Rough figures, taken from calculations and perturbed at random

We ran approximate DFT-HSE06 on N on O's site next to Nb on Hf's site in monoclinic HfO2 (P21/c) and found that its trap level E_t − E_v (−/2−) is 5.02 eV.